Machine-learning estimates, not calculations

| Formula | Symmetry | Case | Method | Result |
|---|---|---|---|---|
| ferroelectric orthorhombic HfO2 | - | single F interstitial directly beside one Be atom in place of a host Hf atom | ML-estimated HSE06 | fixed-charge binding energy for Be_Hf(-2) + F_i(-1) → Be_Hf–F_i(-3) 0.23 eV |
| Si-I | - | nearest-neighbour configuration of In at a site normally held by Si and the K_i defect | surrogate HSE06 | binding energy with the Fermi level at the valence band's top 0.47 eV |
| HfZrO4 | Pc | indium replacing a hafnium atom paired with titanium on the hafnium site, an ordered alloy | ML-predicted HSE06 | pair binding energy for a Fermi level at the conduction band's bottom -0.24 eV |
| In0.5Ga0.5As, with In and Ga in alternate (001) planes (the real alloy is mostly random) | - | first-neighbour pair formed by Ca on the Ga sublattice and an empty Ga lattice site | surrogate HSE06 | fixed-charge binding energy (q = 0) 0.49 eV |
| θ-Al2O3 | - | nearest-neighbor pair of Re on the Al site and a Cl atom occupying an O site | surrogate HSE06 | binding energy in the neutral charge state 2.24 eV |
| zinc-blende GaP | - | Ge on Ga's site next to interstitial K | ML-estimated HSE06 | fixed-charge binding energy for Ge_Ga(+1) + K_i(+1) + 2 e⁻ → Ge_Ga–K_i(0) 0 eV |
| GaAs (gallium arsenide) | - | complex formed by the vanadium interstitial and Ga-site B | ML-predicted hybrid DFT (HSE06) | association energy (energy cost of separating the pair) for Fermi energy at the valence band edge 0.17 eV |
| 3C-SiC | - | interstitial F next to interstitial N | ML-estimated HSE06 | binding energy associated with F_i(+1) + N_i(0) → F_i–N_i(+1) 1.91 eV |
| bixbyite In₂O₃ | - | pair made of an interstitial vanadium atom and a lithium substitutional on indium | ML-predicted HSE06 | Eb (energy cost of separating the pair) for (Li_{In}–vanadiumᵢ)[+1] formed from Li_{In}[-2] + vanadiumᵢ[+3] 3.82 eV |
| wurtzite AlN | P63mc | nearest-neighbour configuration of the Mn-on-Al substitution and substitutional Ge on the Al site | ML-predicted HSE06 | pair binding energy at total charge +3 -1.1 eV |
| zinc-blende InP | F-43m | substitutional Ga on the In site adjacent to F at a site normally held by P | ML-estimated HSE06 | binding energy (attraction positive) for F_P(0) + Ga_In(0) → F_P–Ga_In(0) 0.44 eV |
| wurtzite ZnO | - | Ge_Zn-Si_Zn complex | ML-estimated HSE06 | binding energy, neutral complex from neutral partners 0.06 eV |
| monoclinic Ga2O3 | - | nearest-neighbor pair of an O atom at an interstitial site and a vacancy on the Ga site | estimated HSE06 | energy lowering upon pairing, v_Ga(+1) + O_i(0) → v_Ga–O_i(+1) 2.24 eV |
| β-Si3N4 | - | nearest-neighbor pair of a Sn atom occupying a Si site and Sc at a Si site | surrogate HSE06 | binding energy (positive if they attract) (Sc_Si(-1) + Sn_Si(-2) → Sc_Si–Sn_Si(-3)) -0.75 eV |
| periclase (MgO) | - | interstitial Mn beside an extra, interstitial Li atom | ML-estimated HSE06 | binding energy (positive if they attract) (Li_i(+1) + Mn_i(0) → Li_i–Mn_i(+1)) 0.19 eV |
| zinc-blende SiGe | - | Fe_i defect next to In at a site normally held by Ge, an ordered alloy | surrogate HSE06 | binding energy with pair and constituents neutral 1.02 eV |
| monoclinic ZrO2 | P21/c | Lu on Zr's site next to interstitial Cu | ML-HSE06 | binding energy of the pair in charge state +2 0.68 eV |